Machine-learning estimates, not calculations

Task: estimate the ML-predicted r2SCAN+rVV10 result for ScRh3(111) [Pm-3m]/PrHg(110) [Pm-3m].
Answer: work of separation 3.03 J/m²

Q: What does ML-predicted r2SCAN+rVV10 give for In(101) [I4/mmm]/YSi(001) [Cmcm]?
A: The work of separation is 1.45 J/m².

Task: estimate the ML-predicted r2SCAN+rVV10 result for Ti2O(0001) [P-3m1]/ZrTe(11-20) [P-6m2].
Answer: work of separation 2.84 J/m²

Task: estimate the ML-predicted r2SCAN+rVV10 result for C2/m Hf2Te(001) on Pm-3m YbIn(110).
Answer: work of separation 1.32 J/m²

Q: What does ML-predicted r2SCAN+rVV10 give for V3B2(110) [P4/mbm]/Au(110) [Fm-3m]?
A: The work of separation is 4.41 J/m².

Q: What does ML-predicted r2SCAN+rVV10 give for TaN(10-10) [P-6m2]/Pd4Se(100) [P-42_1c]?
A: The work of separation is 2.13 J/m².

Task: estimate the ML-predicted r2SCAN+rVV10 result for BaAu2O4(112) [I4_1/a]/ZrSe3(001) [P2_1/m].
Answer: work of separation 1.17 J/m²

Task: estimate the ML-predicted r2SCAN+rVV10 result for AuZn(100) [Pm-3m]/IrGe4(10-11) [P3_121].
Answer: work of separation 2.08 J/m²

Task: estimate the ML-predicted r2SCAN+rVV10 result for Li(100) [Im-3m]/ThNi2(10-11) [P6/mmm].
Answer: work of separation 1.4 J/m²

Task: estimate the ML-predicted r2SCAN+rVV10 result for HfMo2(100) [Fd-3m]/BaMg2As2(0001) [P-3m1] (remark: this method failed a lab check: work of separation).
Answer: work of separation 2.24 J/m²

Q: What does ML-predicted r2SCAN+rVV10 give for InTe(111) [Fm-3m]/AgScSe2(10-14) [P-3m1] (remark: this method failed a lab check: work of separation)?
A: The work of separation is 0.76 J/m².

Q: What does ML-predicted r2SCAN+rVV10 give for Pd3S(110) [Cmcm]/FeNi(001) [P4/mmm]?
A: The work of separation is 3.75 J/m².